# A fitted model's guesses for real and hypothetical materials

ML-HSE06 run on ceria (Fm3̄m, No. 225), F_O center (remark: further charges may be stable) finished: transition level above valence band (+1/0) = 3.02 eV
ML-r2SCAN+rVV10 with HSE06 band edges run on HgZnSe2 (P-4m2), interstitial Se (remark: further charges may be stable) finished: transition level above valence band (+1/0) = 0.32 eV
ML-HSE06 run on SnTa2O6 (C2/c), Ir on Sn's site (remark: further charges may be stable) finished: transition level above valence band (+1/0) = 0.91 eV
ML-r2SCAN+rVV10 with HSE06 band edges run on MgCdZn2Se4 (I-42m), Sm on Mg's site (remark: further charges may be stable; 4f levels left out) finished: transition level above valence band (+1/0) = 2.41 eV
ML-HSE06 run on dicalcium stannide (Pnma, No. 62), Gd_Ca center (remark: further charges may be stable; 4f levels left out) finished: transition level above valence band (+1/0) = 0.41 eV
ML-DD-RSH-CAM run on CAS2 (P1̄, No. 2), Ti_Ca center (remark: further charges may be stable) finished: transition level above valence band (+1/0) = 5.84 eV
ML-r2SCAN with HSE06 band edges run on calcium thiocyanate (C2/c, No. 15), O_N center (remark: further charges may be stable) finished: transition level above valence band (+1/0) = 2.35 eV
ML-r2SCAN with HSE06 band edges run on BeLiP (P4/nmm, No. 129), Yb_Li center (remark: further charges may be stable) finished: transition level above valence band (+1/0) = 1.69 eV
ML-HSE06 run on beryllium selenide (P3₂21, No. 154), Cr_Be center (remark: further charges may be stable) finished: transition level above valence band (+1/0) = 0.53 eV
ML-r²SCAN run on ZrO2 (P21/c), Ta on Zr's site (remark: further charges may be stable) finished: transition level above valence band (+1/0) = 4.35 eV
ML-DD-RSH-CAM run on barium tetraborate (Pmn2₁, No. 31), Oᵢ center (remark: further charges may be stable) finished: transition level above valence band (+1/0) = 2.64 eV
ML-HSE06 run on AsMgPSi (I2₁2₁2₁, No. 24), V_Si center (remark: further charges may be stable) finished: transition level above valence band (+1/0) = 0.79 eV
ML-HSE06 run on ordered Sn₀.₅Ge₀.₅O₂ (Cmmm, No. 65), Sb_Ge center (remark: further charges may be stable) finished: transition level above valence band (+1/0) = 2.99 eV
ML-DD-RSH-CAM run on O₆Sc₃Y (P2₁/m, No. 11), Zr_Y center (remark: further charges may be stable) finished: transition level above valence band (+1/0) = 5.02 eV
ML-r2SCAN with HSE06 band edges run on CuS₄ScSn (Imma, No. 74), S_Sn center (remark: further charges may be stable) finished: transition level above valence band (+1/0) = 0.40 eV
ML-HSE06 run on Mg4CoO5 (C2/m), Sc on Mg's site (remark: further charges may be stable) finished: transition level above valence band (+1/0) = 4.21 eV